Surrogate-model predictions

crystal  symmetry  system  theory  remark  result
wurtzite GaN  P63mc  Ga on N's site next to Nb on Ga's site  estimated HSE06  shallow levels aren't counted  (+6/+4) charge transition level above the VBM 0.1 eV
alpha-quartz GeO2  -  (Cu_i + Si_Ge) complex  estimated HSE06  shallow levels aren't counted  (+2/+1) charge transition level above the VBM 1.27 eV
hexagonal La2O3  P-3m1  P on La's site next to Si on La's site  ML-HSE06  -  pairing energy (energy released on pairing) for P_La^+2 + Si_La^+1 → (P_La–Si_La)^+3 0.55 eV
alpha-quartz O2Si  -  (Sc_Si + C_O) complex  surrogate HSE06  -  pairing energy (energy released on pairing) for C_O^+2 + Sc_Si^-1 → (C_O–Sc_Si)^+1 3.95 eV
β-Ga2O3  -  (Si_Ga + P_O) complex  estimated HSE06  shallow levels aren't counted  (+7/+6) charge transition level above the VBM 0.08 eV
cubic O3Y2  -  (Cl_i + V_Y) complex  ML-estimated HSE06  shallow levels aren't counted  (+1/0) charge transition level above the VBM 1.38 eV
rutile SnO2  P42/mnm  Li on Sn's site next to Mg on Sn's site  ML-predicted HSE06  -  pairing energy (energy released on pairing) for Li_Sn^-2 + Mg_Sn^-2 → (Li_Sn–Mg_Sn)^-4 -0.85 eV
zinc-blende GeSi  -  (Na_i + B_Ge) complex, alloy with ordered site occupancy  surrogate HSE06  -  pairing energy (energy released on pairing) for B_Ge^-1 + Na_i^+1 → (B_Ge–Na_i)^0 0.29 eV